Learned estimates of DFT results for materials that may not exist:

Within ML-r2SCAN+rVV10, the rhombohedral Pt2BP7F24 (01-15) surface (R3m) is found to have an E_vac − E_VBM of 6.99 eV.

the monoclinic Ba3V2Zn3GeO13 (110) surface (C2) was studied in ML-r2SCAN+rVV10, where its E_vac − E_VBM equals 5.82 eV.